At the ML-r2SCAN level, TlBa(NO₂)₃ (R3, No. 146) shows a hole mass of 2.71 m_e. According to ML-r2SCAN, the (11-1) surface of Mg2SrCa2Ge2N6 (C2/c) has an ionization energy of 3.35 eV. According to ML-r²SCAN+rVV10 with HSE06 band edges, the LiCl(100)/ZnSe(110) interface has a valence offset (film less substrate) of -2.29 eV. According to ML-r²SCAN+rVV10 with HSE06 band edges, P-3m1 Ba5Ta4O15(0001) on P3121 GaPO4(0001) has a valence offset (film less substrate) of 0.80 eV. At the ML-r²SCAN+rVV10 level, In(101) bonded to OsO₂(110) (rutile structure) (remark: this method failed a lab check) shows a work of separation of 1.97 J/m². According to ML-r²SCAN+rVV10, Ni(111) bonded to NbO(110) (niobium monoxide structure) (remark: this method failed a lab check) has a work of separation of 3.35 J/m². According to ML-HSE06 on a learned potential's paths, Fᵢ diffusion in AgAuF₆ (R-3, No. 148) (ion charge: -1, path: the easiest) has a migration barrier of 0.46 eV. At the ML-r2SCAN level, Ag3Rh2Si4 (C2/m) shows a plasma frequency of 4.25 eV.